Task: estimate the ML-r2SCAN result for Ir3AuMg2 (No. 123).
Answer: rms Fermi velocity 5.83 ×10⁵ m/s

Q: What does ML-r2SCAN give for AgPtWO6 (No. 163)?
A: The mean phonon frequency is 347 cm-1.

Q: What does ML-r2SCAN + SOC give for SrP2 (C2/m)?
A: The conduction spin splitting is 0.0 meV.

Q: What does ML-r2SCAN shifted to the HSE06 gap give for KLi2RhH6 (No. 164)?
A: The efficiency of an ideal solar cell 0.5 μm thick by direct absorption is 0.0 %.

Task: estimate the ML-r2SCAN result for La9Al6CuPd3Pt21 (No. 166).
Answer: resistivity times mean free path 28.3 ×10⁻¹⁶ Ω m²

Task: estimate the ML-r2SCAN + SOC result for Fr2AgBiBr6 (No. 225).
Answer: valence spin splitting 0.00 meV

Task: estimate the ML-r2SCAN+rVV10 result for CaLaSbS (No. 160).
Answer: predicted least direct gap 0.98 eV

Task: estimate the ML-r2SCAN+rVV10 result for Al2SbP (I-42d).
Answer: minimum lattice thermal conductivity 0.85 W/(m K)

Q: What does ML-r2SCAN+rVV10 give for Cu3Ge2Sb5 (P1)?
A: The density is 6.45 g/cm³.

Task: estimate the ML-r2SCAN+rVV10 result for Ba2GeS4 (Ama2) (at 300 K).
Answer: frequency below which heat is carried (50%) 29.7 cm-1

Q: What does ML-r2SCAN+U give for the (10-1) surface of Cu5FeRh6O13 (P21)?
A: The tensile surface stress averaged over directions is 1.10 N/m.

Q: What does ML-r2SCAN+U give for Ba5Mg2MnO8 (No. 1)?
A: The hole density of states mass is 9.7 m_e.